formula; functional; remark; work of separation [J/m^2]
I41/amd YSi2(001) on Pnma Ir2Si(010); ML-r2SCAN+rVV10; this method failed a lab check; 4.28